Neural-network predictions for known or invented materials:

ML-r²SCAN+rVV10 run on tetragonal CdAs2(110) on cubic CaO(100), lattice match 2 (remark: this method failed a lab check) finished: interface separation energy = 0.58 J/m2
ML-r²SCAN+rVV10 run on α-Mg3Sb2(0001) on trirutile MgTa2O6(101) (remark: this method failed a lab check) finished: interface separation energy = 1.05 J/m2
ML-r²SCAN+rVV10 run on α-W(100) on orthorhombic GeSe(001) (remark: this method failed a lab check) finished: interface separation energy = 3.20 J/m2
ML-r²SCAN+rVV10 run on Cmc21 Mg2PN3(100) on Pnma LaAsTe(101) (remark: this method failed a lab check) finished: interface separation energy = 0.72 J/m2
ML-r²SCAN+rVV10 run on orthorhombic Rb2PtS2(011) on monoclinic Ga2Se3(010) (remark: this method failed a lab check) finished: interface separation energy = 0.46 J/m2
ML-r²SCAN+rVV10 run on orthorhombic CuTe(001) on orthorhombic Ag2O3(010) (remark: this method failed a lab check) finished: interface separation energy = 1.27 J/m2
ML-r²SCAN+rVV10 run on bcc Na(100) on cubic TiW(100) [bcc (100)] (remark: this method failed a lab check) finished: interface separation energy = 1.08 J/m2
ML-r²SCAN+rVV10 run on cubic MgAg(110) on rhombohedral GeTe(11-20), lattice match 2 (remark: this method failed a lab check) finished: interface separation energy = 1.07 J/m2